Estimated by a model fitted to DFT

Within estimated r²SCAN+rVV10, CoSi2(110) on top of HfMo2(110) is found to have a work of separation of 5.02 J/m^2.
InGaAs2(100) [zincblende (110)] on top of TlF(001) was studied in estimated r²SCAN+rVV10, where its work of separation equals 0.4 J/m^2.
Within estimated r²SCAN+rVV10, Pnma Cr3C2(100) on Cmcm YGe3(010) is found to have a work of separation of 4.05 J/m^2.
Within estimated r²SCAN+rVV10, Ta2N(11-2-1) on top of KNdTe2(10-11) (remark: this method failed a lab check: work of separation) is found to have a work of separation of 1.07 J/m^2.